Estimated by a model fitted to DFT

compound, method, ideal work of separation (W_sep) [J/m²]
antiperovskite Sr₃BiN(110) deposited on tetragonal Ba₂PbO₄(001), ML-estimated r2SCAN+rVV10, 1.09